Surrogate-model predictions for possibly hypothetical materials (not first-principles results):

Calculations on AuRh2 (Cmcm) with ML-r²SCAN yield a sunlight absorbed by an opaque piece of 22 %.
Calculations on tetragonal MoCoAg2 (No. 123) with ML-r²SCAN yield a sunlight absorbed by an opaque piece of 33 %.
Calculations on tetragonal Sn2FeAuC (No. 123) with ML-r²SCAN yield a sunlight absorbed by an opaque piece of 39 %.
Calculations on monoclinic Mg17In7Ni12Sn3 (No. 6) with ML-r²SCAN yield a sunlight absorbed by an opaque piece of 36 %.
Calculations on Y2Ti4Ga3N3 (C2/c) with ML-r²SCAN yield a sunlight absorbed by an opaque piece of 46 %.
Calculations on tetragonal GaSi2Ge3Pt3 (No. 107) with ML-r²SCAN yield a sunlight absorbed by an opaque piece of 42 %.
With ML-r²SCAN, we obtain for monoclinic Zr4Rh5Pt (No. 12) a sunlight absorbed by an opaque piece of 44 %.
Calculations on Zr2S3Al5 (Ibam) with ML-r²SCAN yield a sunlight absorbed by an opaque piece of 46 %.